According to ML-r²SCAN+U, NaCoS2 (P63/mmc, No. 194) has an enthalpy of formation of -0.8 eV atom⁻¹.
According to ML-r²SCAN+rVV10 with HSE06 band edges, a Li substitutional on Mg in AgMg2AlTe4 (I-42m, No. 121) (remark: further charges may be stable) has a (0/−) level relative to the valence band maximum of 0.4 eV.
According to ML-HSE06 with spin–orbit coupling, the interface of gallium arsenide with GaAs1−xPx (x = 0.375) (substrate: AlP0.625Sb0.375(001)) (remark: this method failed a lab check) has a valence band discontinuity ΔEv (positive if higher in GaAs) of 0.1 eV.
At the ML model of a learned potential level, amorphous Si–Sb–Te–S (43 at.% Si, 24 at.% Sb, 14 at.% Te and 19 at.% S) shows a mass density ρm of 4.1 g/cc.
According to ML-HSE06 with spin–orbit coupling, the interface of In0.125Al0.375Ga0.5As with indium phosphide (substrate: Zn0.125Cd0.875Se(001)) (remark: this method failed a lab check) has a conduction band discontinuity ΔEc (positive if higher in InP) of -0.2 eV.
According to ML-DFT (r2SCAN), the (011) surface of YB3O6 (I212121) has a γ_surf of 0.8 J/m^2.
At the ML-DFT (PBEsol) level, CeCd3P3 (P63/mmc) shows a shear modulus of elasticity of 34 GPa.
At the ML-r²SCAN+U level, BaPa2O6 (C2/m, No. 12) shows an effective mass of a hole (m*h) of 2.2 m_e.
At the ML-r²SCAN with HSE06's shift level, amorphous silicon germanium aluminum boron oxide (Ge/(Si+Ge+Al+B) = 0.29, Al/(Si+Ge+Al+B) = 0.21, B/(Si+Ge+Al+B) = 0.14) (remark: a learned potential made the glass; this method failed a lab check) shows a predicted Tauc-plot optical bandgap of 5.5 eV.
At the ML model of a dielectric-dependent hybrid with spin–orbit coupling level, the interface of β-AlxIn1−xGaO3 (x = 0.75) with β-(AlxGa1−x)2O3 (x = 0.625) (substrate: β-Al0.75Ga1.25O3(001)) (remark: this method failed a lab check) shows a conduction band discontinuity ΔEc (positive if higher in β-Al1.25Ga0.75O3) of 0.8 eV.
According to ML-HSE06 with spin–orbit coupling, the interface of InxGa1−xP (x = 0.6875) with MgSe1−xTex (x = 0.375) (substrate: InAs(110)) (remark: this method failed a lab check) has a conduction band discontinuity ΔEc (positive if higher in MgSe0.625Te0.375) of 1.2 eV.
According to ML-hybrid DFT (HSE06), Sr2Ca2SiGeTe4S4 (P21/m, No. 11) has an electronic contribution to the dielectric constant of 6.1.
At the ML-DD-RSH-CAM with spin-orbit coupling level, Na2NpSi3GeO12 (P42/m, No. 84) shows a predicted energy band gap of 6.4 eV.
According to ML-DFT (r2SCAN), Ga–Fe–B glass (41 at.% Ga, 38 at.% Fe and 21 at.% B) (remark: a learned potential made the glass) has a material density of 6.9 g/cc.
According to ML-DFT (r2SCAN), the Ni4Ir3Cu(001) surface (P4mm, No. 99) has a γ_surf of 2.1 J/m^2.
According to ML-r²SCAN+rVV10 with HSE06 band edges, the niobium diselenide/antimony telluride monolayer contact (remark: this method failed a lab check) has an electron injection barrier of 0.6 eV.
At the ML-DFT (r2SCAN) level, Ga2TiN3H (Immm) shows a predicted energy band gap of 0.3 eV.
At the ML-r²SCAN+rVV10 with HSE06 band edges level, gallium (010) on top of barium oxide (001) shows an electron injection barrier of 1.3 eV.
According to ML-r²SCAN+rVV10 with HSE06 band edges, monoclinic aluminum niobate (110)/c-BN (110), fit 2 has a valence band discontinuity ΔEv (positive if higher in AlNbO4) of -1.6 eV.
At the ML-r²SCAN+rVV10 level, Cu7Sn14Bi23Sb3 (P3m1, No. 156) shows an enthalpy of formation of 0.1 eV atom⁻¹.
According to ML-DFT (r2SCAN), Ba4Nb2O9 (P63/m) has a shear modulus of elasticity of 34 GPa.
At the ML-RPBE level, the (100) surface of MgHfMo3O12 (Pna21) shows a nitrogen adsorption energy calculated with the RPBE functional of 2.5 eV.
According to ML-r²SCAN with HSE06 band edges, triiron silicide deposited on silicon (100), with Bi segregated at the interface (remark: this method failed a lab check) has an electron injection barrier of 0.4 eV.
At the ML-DFT (r2SCAN) level, the PbPtF6(201) surface (Cmme, No. 67) shows an ionization potential of 7.8 eV.
At the ML-r²SCAN+rVV10 with HSE06 band edges level, cubic germanium telluride (111)/rhombohedral RbLaO2 (10-14) shows a valence band discontinuity ΔEv (positive if higher in GeTe) of 2.3 eV.
At the ML-DFT (r2SCAN) level, Sr3CaNi4Ge2 (P4/mmm, No. 123) shows a ρ(300 K) of 40 uOhm cm.
According to ML-DFT (r2SCAN), a neutral missing Y atom in YAgAl (C2/m, No. 12) (Y-rich) has a defect formation enthalpy ΔHf of 3.0 eV.
At the ML-DFT (r2SCAN) level, the Ca3Gd2O6(01-18) surface (R-3c, No. 167) shows a γ_surf of 1.0 J/m^2.
According to ML-DFT (r2SCAN), PdSi5As4 (I4/mmm, No. 139) has a shear modulus of elasticity of 49 GPa.
According to ML-r²SCAN+rVV10, the PtTe/gallium selenide monolayer contact has a work of adhesion W_adh for rigid separation of 0.3 J/m^2.
At the ML-DFT (r2SCAN) level, a Zr3Tl gate on a-Al2O3 (remark: a learned potential made the glass) shows a work of adhesion Wad for rigid separation of 1.8 J/m^2.
According to ML-r²SCAN+D3, amorphous Sb24Si11Te42Se23 (remark: a learned potential made the glass) has a predicted electronic band gap ignoring tail states of 1.3 eV.